These calculated values have been blurred a little, so none is exact

Crystal; System; Functional; Remark; Binding energy (positive if they attract) (Nb_Hf(-1) + S_O(-1) → Nb_Hf–S_O(-2)) [eV]
monoclinic HfO2; first-neighbour pair formed by S at a site normally held by O and the Nb_Hf substitutional defect; approximate HSE06; "some electrons of Nb_Hf–S_O(-2) may be the host's own; a level of Nb_Hf–S_O may be missing"; 0.6